tetragonal Zr2TiAl3 (P4/mmm, No. 123) / ML-r2SCAN / plasma energy 4.11 eV
rhombohedral YGe4Si2 (01-15) surface (R-3m, No. 166) / ML-r2SCAN / surface formation energy 0.94 J m⁻²
tetragonal YZrCd3Ge3 (P4/mbm, No. 127), V_Cd migration, path: the easiest / ML-r²SCAN on a learned potential's paths / diffusion barrier 0.46 eV
orthorhombic Na2CdS2 (Ibam, No. 72) / ML-r2SCAN / isotopically pure average lattice thermal conductivity at 300 K (r2SCAN, BTE) 1.05 W/m-K
rhombohedral ordered Cd0.4Zn0.6S (R3m, No. 160) / ML-r²SCAN and r²SCAN+rVV10 / static dielectric constant κ 8.7
Rh(001)/corundum-type Al2O3(01−12) interface / ML-r²SCAN+rVV10 with HSE06 band edges / electron injection barrier 4.49 eV
amorphous Si54Zr46 oxide / ML-r²SCAN with HSE06's shift (remark: a learned potential made the glass; this method failed a lab check) / estimated Eg (Tauc) 5.63 eV
rhombohedral Cu3CaO4 (R3c, No. 161) / ML-r²SCAN+U / bulk elastic modulus 125 GPa
Pt(111)/ZrSi2(001) interface / ML-r²SCAN+rVV10 (remark: this method failed a lab check) / work of separation (WoS) 4.64 J m⁻²
monoclinic BaV2(P2O7)2 (C2/c, No. 15) / ML-HSE06 / estimated energy gap 3.27 eV
Sn(100)/1L-BiOBr / ML-r²SCAN+rVV10 / unrelaxed work of adhesion 0.28 J m⁻²
ZrPd3 on GaSb(001) / ML-r2SCAN / interfacial energy 0.80 J m⁻²
half-Heusler TbNiBi, Nb substituting for Tb (NbTb) / ML-HSE06 (remark: further charges may be stable; 4f levels left out) / (-1/0) charge transition level above the VBM 0.32 eV
monoclinic FeWO4 (P2/c, No. 13), V_Fe migration, ion charge: 2, path: the easiest / ML-r²SCAN on a learned potential's paths / diffusion barrier 1.30 eV
copper containing dissolved hydrogen at 900 kelvin / ML-r2SCAN / free energy change per solute atom on segregation from the bulk to grain boundaries -0.19 eV
crystalline Ir3Ni/HfO2 gate stack, with 4.5 interfacial O atoms per nm² / ML-r2SCAN (remark: a learned potential made the glass; this method failed a lab check) / metal gate effective work function 5.55 eV
triclinic Cd4In4Br7ClF4 (P1, No. 1) / ML-r²SCAN+rVV10 / ΔEf -1.38 eV/atom
Sc4Mg3 (I4/mmm) / ML-r²SCAN, quasi-harmonic to first order / direction-averaged linear expansion coefficient αL(300 K) computed with the r2SCAN functional 13.3 ppm/°C
Mo in Rh at 600 K / ML-r2SCAN / free energy change per solute atom on segregation from the bulk to grain boundaries -0.16 eV
Rb2LiYH6 (R-3m), (01-18) surface / ML-r2SCAN / surface formation energy 0.29 J m⁻²
hexagonal SrAl2C2 (P6_3/mmc, No. 194) / ML-r2SCAN / static dielectric constant κ 20.5
cubic Th3Ge (221) surface (Pm-3m, No. 221) / ML-r2SCAN / WF 3.18 eV
trigonal ZnCa2Se3 (P-3m1, No. 164) / ML-r²SCAN+rVV10 / electron effective mass 0.35 m_e
ZnS–AlAsP (P fraction 0.4375) heterointerface on a (110) Si0.625Ge0.375 substrate / ML-HSE06 + SOC (remark: this method failed a lab check) / hole barrier from ZnS into AlAs0.5625P0.4375 -0.95 eV
orthorhombic Ca2FeO2(BO3) (Pbam, No. 55), (201)-oriented surface / ML-r²SCAN+U / surface formation energy 1.05 J m⁻²
cubic Fe (Im-3m, No. 229), dilute Ir solute / ML-r2SCAN / solution energy E_sol (elemental solute reference) -0.12 eV
NiAl(110)/1L-SnS / ML-r²SCAN+rVV10 / unrelaxed work of adhesion 1.08 J m⁻²
antiperovskite Ni3CdN / ML-r2SCAN / ΔEf -0.06 eV/atom
monoclinic CaZnP (C2/m, No. 12) / ML-r2SCAN / average linear thermal expansion coefficient at 300 K 14.7 ppm/°C
F-43m ScNiBi(110) on Pm-3m RbCaF3(110) / ML-r²SCAN+rVV10 with HSE06 band edges / hole barrier from ScNiBi into RbCaF3 6.70 eV
a-La–Si–O–N (24.4 at.% La, 15 at.% Si, 48.5 at.% O and 12.1 at.% N) / ML-r2SCAN (remark: a learned potential made the glass) / ε(0) 19.2
cubic Rb2Se(110) deposited on cubic SrO(100) / ML-r²SCAN+rVV10 with HSE06 band edges / hole barrier from Rb2Se into SrO 0.72 eV